Estimates, from a fitted model

Columns: ML-estimated band gap [electron volts]; ML-estimated volume per atom [Å³]; ML-estimated hardness [GPa]
Sb₂CrO₆ 1.97 11.39 10.3
In₀.₀₂Ga₀.₉₈Sb (F4̄3m, #216) 0.67 28.7 4.24
Sn2Bi2O7 2.85 13.36 8.6
Mg3AgGe8BO21 4.47 12.48 8.7
GaAs₀.₉₈N₀.₀₂ 1.27 22.4 6.8
K₂Si₂Hg₃S₈ 2.87 25.1 1.45
CuCo₀.₇Sn₁.₃O₄ 2.09 11.34 8.4
Cu₂BiO₅ 1.19 11.74 5.3